Learned estimates of DFT results (not first-principles results):

formula & symmetry & theory & result \\
\hline
monoclinic Sr$_{5}$MgSe$_{6}$ & C2/m & ML-r2SCAN+rVV10 & vibrational Helmholtz free energy at 100 K 17 meV/atom \\
monoclinic Mg$_{5}$Cd$_{7}$P$_{8}$ & Pm & ML-r2SCAN+rVV10 & estimated minimum vertical gap between the valence and conduction bands 0.9 eV \\